Rough figures, taken from calculations and perturbed at random

monoclinic HfO2 [P21/c], F_O-Sn_Hf pair by approximate HSE06 -> pair binding energy for a Fermi level at the conduction band's bottom 0.65 eV